At the ML-r2SCAN meta-GGA level, Ge2Sb2TaZr [P4mm] shows a reflectance (650 nm) of 48.0 %.

At the ML-r2SCAN meta-GGA level, La2Pt2Y3 intermetallic [C2/m] shows a reflectance (650 nm) of 60.0 %.

At the ML-r2SCAN meta-GGA level, La2Al4Ga9Pb9 intermetallic [I41/amd] shows a reflectance (650 nm) of 71.7 %.

At the ML-r2SCAN meta-GGA level, Ag6La2Ru8Sc13Zn9 [P6/mmm] shows a reflectance (650 nm) of 57.2 %.